ML estimates for possibly hypothetical materials (not first-principles results).

- Sr6Ir7O20 [P4/nmm]: ML-r2SCAN energy of formation -1.72 eV/atom